# Values estimated by a neural network for real and hypothetical materials (not calculations)

Cs5K3BaTi2O9 [P-1], interstitial O / ML-HSE06 (remark: further charges may be stable) / (0/+) defect level below the bottom of the conduction band: 3.99 eV
SrMg₆Bi₄ [I4/mmm, No. 139] / ML-r2SCAN+rVV10 / minimum reflectance of the dip: 43.1 %
C₁₈H₁₃Ba₃ [P1̄, No. 2] / ML-r2SCAN+rVV10 shifted to the HSE06 gap / birefringence value (Δn) at λ = 589 nm: 0.32
DyWO₄Br [P1̄, No. 2] / ML-r²SCAN / conduction-band density-of-states effective mass: 2.04 m_0
TaRuRhCu [F-43m] / ML-r²SCAN / Fermi-level DOS including spin-orbit effects: 0.76 per eV per atom
CsAsS₃ [Cmce, No. 64], at T = 300 K / ML-r2SCAN+rVV10 / κ_lat: 0.58 W m⁻¹ K⁻¹
Co₃Hg₄Te₁₈Pd₈ [P4/mmm, No. 123] / ML-r2SCAN+rVV10 / energy of the lowest-lying plasmon: 16.7 eV
Mg3Pt4Zn [I4/mmm] / ML-r²SCAN / net magnetic moment μ: 0.000 μ_B/atom
Ta(SeO₄)F [P1̄, No. 2], at T = 300 K / ML-r2SCAN+U / κ_L,c: 2.51 W m⁻¹ K⁻¹
MnS₂O₅ [C2/c, No. 15] / ML-r2SCAN+U / bandwidth of the spin-wave dispersion: 2.49 meV
HfSnS₃ [P2₁/m, No. 11] / ML-r2SCAN+rVV10 / stiffness matrix element C33: 38 GPa
Y₂AgAuB₂ [P6̄m2, No. 187] / ML-r²SCAN / lightness (L*): 78.7
La₆CoRuMg₂ [Fm3̄m, No. 225] / ML-r²SCAN / minimum reflectance of the dip: 46.3 %
Sc2Cr4GeC4 [C2/m] / ML-r²SCAN / ratio of bulk modulus to shear modulus: 1.60
ordered ZrMg₀.₂Zn₀.₈ [P4/mmm, No. 123] / ML-r²SCAN / energy of the lowest-lying plasmon: 14.9 eV
RhGe₄ [P3₁21, No. 152] / ML-r²SCAN / lightness (L*): 81.7
ordered Rb₀.₅Cs₀.₅AgTe [P3̄m1, No. 164] / ML-HSE06 / predicted lowest direct bandgap including spin-orbit interaction: 1.22 eV
MgPdCu2 [P4/mmm] / ML-r²SCAN / σ_abs/V for a small spherical nanoparticle in water at λ = 400–700 nm: 21.8 μm²/μm³
Sr₄UO₄ [I4/m, No. 87] / ML-r²SCAN / σ_abs/V for a small spherical nanoparticle in water at λ = 400–700 nm: 26.9 μm²/μm³
Zn4As2Se [Cmcm] / ML-r2SCAN shifted to the HSE06 gap / long-wavelength refractive index: 3.32
ordered Sc₃BeSe₀.₅S₁.₅ [C2/m, No. 12] / ML-r²SCAN / reflectivity for light of wavelength 650 nm: 46.9 %
GeTa₂O₆ [P3̄1m, No. 162] / ML-r2SCAN+rVV10 / density ρ: 7.69 g/cm³
In₀.₂₅Ga₀.₇₅As₀.₀₆₂₅P₀.₉₃₇₅/ZnS heterojunction (substrate: In₀.₁₂₅Al₀.₈₇₅As(110)) / ML-HSE06 + spin-orbit coupling / predicted band gap of ZnS: 2.22 eV
Hf₄PdRh₃ [Pm, No. 6] / ML-r²SCAN / stiffness matrix element C66: 67.8 GPa
kagome-staircase Co₃V₂O₈ / ML-r2SCAN+U / net magnetic moment μ: 0.409 μ_B/atom
Np₂Al₆SnIr₃ [R3̄m, No. 166] / ML-r²SCAN / predicted band gap including spin-orbit coupling: 0.00 eV
CuFeAu₂ [I4/mmm, No. 139] / ML-r²SCAN / degree of spin polarisation at the Fermi energy: -34 %
Sr₈N₄Te [F4̄3m, No. 216] / ML-r²SCAN / average phonon frequency: 172 cm-1
KPaAs₂ [R3̄m, No. 166] / ML-r2SCAN + spin-orbit coupling / conduction-electron spin splitting: 0.0 meV
Na₂Ca₆Zn₄In₉Sn₃ [P4/mbm, No. 127] / ML-r²SCAN / product of resistivity and electron mean free path along the least favourable axis: 56 ×10⁻¹⁶ Ω m²
Rb₂SrAl₄Si₄O₁₆ [Iba2, No. 45] / ML-r2SCAN shifted to the HSE06 gap / refractive index along the c axis at 589 nm: 1.55
Sn3Ga3O7F [Cc] / ML-r²SCAN / E_coh (SOC): 4.55 eV per atom